Task: estimate the ML-r²SCAN result for Pd7Cu6Fe6Ga3In3Ti6 (space group P-4m2, #115).
Answer: elastic constant (C11) 251 GPa